# Estimates from a network trained on simulations for real and hypothetical materials

| compound | symmetry | functional | shear modulus [GPa] |
|---|---|---|---|
| Ca3 Ga3 Mg1 | Cmcm, no. 63 | ML-r2SCAN | 28 |
| Ag10 Au5 Cu3 Sc3 | Immm, no. 71 | ML-r2SCAN | 31 |
| HfMn2Ga3Ni4 | P4/mmm | ML-r2SCAN | 55 |
| Fe7 Nb1 Zn16 Zr48 | P-6m2, no. 187 | ML-r2SCAN | 41 |